Estimated by a model fitted to DFT

- AlN (P63mc), P migration by the vacancy mechanism, wurtzite, on N's site, paired with a vacancy of N, charge +3: surrogate HSE06 migration energy 3.23 eV
- zinc-blende SiC, Pd on Si's site next to interstitial H: surrogate HSE06 pair binding energy at total charge 0 1.67 eV
- cubic BAs, complex of substitutional Re on the B sublattice and a Cu interstitial: surrogate HSE06 energy lowering upon pairing, Re_B(0) + Cu_i(0) → Re_B–Cu_i(0) 0.99 eV
- Ge (Fd-3m), I migration by the interstitial mechanism, diamond-cubic, charge -1: ML-predicted HSE06 activation energy for migration 1.4 eV
- wurtzite BeO, copper interstitial next to interstitial fluorine: estimated HSE06 binding energy, neutral complex from neutral partners 6.58 eV
- rutile TiO2, Be_Ti with a neighbouring V_Ti in charge state -6: estimated HSE06 hopping barrier for long-range diffusion 1.4 eV
- cubic CaF2, Cd on Ca's site next to In on Ca's site: estimated HSE06 binding energy (positive if they attract) (Cd_Ca(0) + In_Ca(-1) → Cd_Ca–In_Ca(-1)) 0.41 eV
- ZnO (P63mc), yttrium migration by the interstitial mechanism, wurtzite, charge +3: surrogate HSE06 activation energy for migration 1.17 eV
- wurtzite GaN, nearest-neighbor pair of a Ni_i interstitial and a germanium atom occupying a gallium site: ML-HSE06 binding energy (positive if they attract) (Fermi level at the valence band's top) -1.23 eV
- monoclinic ZrO2, Zn interstitial [0]: ML-r2SCAN rate-limiting migration barrier 2.15 eV
- Ga2O3 (C2/m), He interstitial [0], β-phase: ML-estimated r2SCAN hopping barrier for long-range diffusion 0.55 eV
- diamond (C), substitutional Al on the C site and the Ag-on-C substitution on neighbouring sites: surrogate HSE06 neutral binding energy 4.58 eV